Q: What does ML-r2SCAN give for Ac5GaTi4O17 (Cmc21)?
A: The E_form is -3.51 eV per atom.